# A fitted model's guesses for possibly hypothetical materials

Formula; Method; Remark; Contact angle (CA) [deg]
Re(0001)/C-ended antiperovskite-type Ti3AlC(001); ML-r2SCAN+rVV10; this method failed a lab check; 69
Bi(0001)/thortveitite-type Sc2Si2O7(110); ML-r2SCAN+rVV10; this method failed a lab check; 95
Co(0001) on Sr-ended SrZrO3(101) (orthorhombic perovskite structure); ML-r2SCAN+rVV10; this method failed a lab check; 120
V(110)/Ga2O3(010) (β-gallia type); ML-r2SCAN+rVV10; this method failed a lab check; 76
Ag(111)/sinoite-type Si2N2O(110); ML-r2SCAN+rVV10; this method failed a lab check; 93
Pt(001)/B-ended aluminium diboride-type TaB2(0001); ML-r2SCAN+rVV10; this method failed a lab check; 39
Cr(110)/O-ended delafossite-type PtCoO2(0001); ML-r2SCAN+rVV10; this method failed a lab check; 64
Rh(111)/Zr-ended 211 MAX-type Zr2SnC(0001); ML-r2SCAN+rVV10; this method failed a lab check; 7